Machine-learning estimates, not calculations

compound & theory & work of separation per unit area [J/m2] \\
\hline
Pm-3m SrTl(110) on Fm-3m DyH2(110) & ML-estimated r2SCAN+rVV10 & 1.1 \\